Within ML-HSE06, a neutral O vacancy in Mg3(AsO4)2 in Cmce (O-rich) is found to have a formation energy of 2.76 eV. Within ML-r²SCAN, a neutral Pb vacancy defect (VPb) in rubidium lead uranium oxide (Rb2PbUO6) in #225 (Pb-rich) is found to have a formation energy of 7.27 eV. A neutral La vacancy defect (VLa) in LaPdTl intermetallic in #31 (La-rich) was studied in ML-r²SCAN, where its formation energy equals 2.97 eV. A neutral O vacancy in NaTa(BO3)2 in R-3 (O-rich) was studied in ML-r2SCAN+rVV10, where its formation energy equals 6.53 eV. A neutral Ca vacancy defect (VCa) in calcium magnesium orthosilicate in #62 (Ca-rich) was studied in ML-r²SCAN, where its formation energy equals 11.09 eV. Within ML-r²SCAN, a neutral Zn vacancy defect (VZn) in silver zinc indium selenide (AgZn2InSe4) in #121 (Zn-rich) is found to have a formation energy of 3.06 eV. Within ML-r2SCANh, a neutral S vacancy defect (VS) in potassium magnesium hafnium sulfide (K2MgHfS4) in #10 (S-rich) is found to have a formation energy of 4.37 eV. A neutral Ba vacancy defect (VBa) in barium titanium nitride (Ba5Ti2N6) in #2 (Ba-rich) was studied in ML-r²SCAN, where its formation energy equals 3.73 eV. A neutral Rh vacancy in Fe2RhAl3 in C2/m (Rh-rich) was studied in ML-r²SCAN, where its formation energy equals 2.52 eV. Within ML-r²SCAN, a neutral O vacancy defect (VO) in KEr(SeO3)Cl2 in #14 (O-rich) is found to have a formation energy of 3.07 eV. A neutral Am vacancy defect (VAm) in americium copper silver oxide (Am4CuAg3O8) in #194 (Am-rich) was studied in ML-r²SCAN, where its formation energy equals 6.50 eV. A neutral W vacancy defect (VW) in Ce2Ni(WO3)4 in #14 (W-rich) was studied in ML-r²SCAN, where its formation energy equals 1.51 eV.